{"formula": "(1 1 2)-oriented Y4Sc3Au3 surface", "sg": "C2/m, monoclinic", "xc": "ML-RPBE", "H adsorption energy (RPBE) [eV]": -0.98}
{"formula": "CaSc3V4ZnPt3", "sg": "P-3m1", "xc": "ML-r2SCAN meta-GGA", "shear modulus [GPa]": 47.4}
{"formula": "KTa0.25Sb0.75O3/K0.5Na0.5SbO3 on LSAT(001)", "xc": "an ML model of a dielectric-dependent hybrid + SOC", "remark": "this method failed a lab check", "conduction band step from KTa0.25Sb0.75O3 to K0.5Na0.5SbO3 [eV]": -1.18}
{"formula": "Cmcm Gd3NbO7(100) on F-43m GaAs(110)", "xc": "ML-r²SCAN+rVV10 with HSE06 band edges", "remark": "4f levels left out", "valence band step from GaAs to Gd3NbO7 [eV]": -3.19}
{"formula": "(01-12)-oriented La5Zn2 surface", "sg": "R-3m, rhombohedral", "xc": "ML-r2SCAN meta-GGA", "surface energy per unit area [J/m^2]": 0.83}
{"formula": "a-In24Ge9As5Te62", "xc": "ML-r²SCAN with HSE06's shift", "remark": "a learned potential made the glass; this method failed a lab check", "estimated E_Tauc [eV]": 0.73}
{"formula": "Zn7Ga3Ni14", "sg": "P-6m2, hexagonal", "xc": "ML-DFT (PBEsol)", "bulk modulus [GPa]": 174}
{"formula": "amorphous Se67B17Ta16 oxynitride with 50% N", "xc": "ML-r2SCAN meta-GGA", "remark": "a learned potential made the glass", "static dielectric constant ε0": 12.2}
{"formula": "BaGaAlS4", "sg": "P4/nbm, tetragonal", "case": "Ga_i defect", "xc": "ML-HSE06 hybrid DFT", "remark": "further charges may be stable", "charge-state transition level (1+/0) referenced to the VBM [eV]": 3.29}
{"formula": "Tl solute in Cu at 850 K", "xc": "ML-r2SCAN meta-GGA", "free energy of solute segregation to grain boundaries [eV]": -0.72}
{"formula": "PdTi2S6", "sg": "P-1, triclinic", "case": "Pt_Ti defect", "xc": "ML-r²SCAN+rVV10 with HSE06 band edges", "remark": "further charges may be stable", "charge-state transition level (0/1-) referenced to the VBM [eV]": 0.75}
{"formula": "(1 0 0)-oriented tetragonal LiInO2 surface", "xc": "ML-r²SCAN+rVV10", "ionisation energy [eV]": 5.54}